A fitted model's guesses for real and hypothetical materials (not calculations)

formula & symmetry & theory & remark & result \\
\hline
triclinic AlAs2GaS2Sr2 & P1 & ML-r²SCAN & - & shear modulus G 26.7 GPa \\
hexagonal MnNb4S8 & P63/mmc & ML-r²SCAN & without LO-TO splitting & highest optical phonon frequency at Γ 409 cm⁻¹ \\
amorphous Ge61La26Sc13 oxynitride with 34% N & - & ML-HSE06 & a learned potential made the glass & predicted gap with tail states 3.83 eV \\
amorphous Si33Sb13Ga7S47 & - & ML-r2SCAN+D3 & a learned potential made the glass & energy of formation -0.36 eV atom⁻¹ \\